crystal	functional	remark	effective gate work function φm,eff [eV]
crystalline MoNb/amorphous Al2O3 interface	ML-DFT (r2SCAN)	a learned potential made the glass; this method failed a lab check	4.1
Bi3Sr/amorphous ZrO2 interface, with 7 O/nm² at the interface	ML-DFT (r2SCAN)	a learned potential made the glass; this method failed a lab check	4.6
CoNb on amorphous HfSiO4	ML-DFT (r2SCAN)	a learned potential made the glass; this method failed a lab check	4.1
largely disordered TiBi/amorphous ZrO2 interface, with 4.5 O/nm² at the interface	ML-DFT (r2SCAN)	a learned potential made the glass; this method failed a lab check	3.7
GaTa on amorphous Al2O3	ML-DFT (r2SCAN)	a learned potential made the glass; this method failed a lab check	4.1
IrMo/amorphous Al2O3 interface, with 4.5 O/nm² at the interface	ML-DFT (r2SCAN)	a learned potential made the glass; this method failed a lab check	5.1
Pd3Be/amorphous Al2O3 interface, with 7 O/nm² at the interface	ML-DFT (r2SCAN)	a learned potential made the glass; this method failed a lab check	6.0
Ta3Zn/amorphous ZrO2 interface, with 2 O/nm² at the interface	ML-DFT (r2SCAN)	a learned potential made the glass; this method failed a lab check	3.9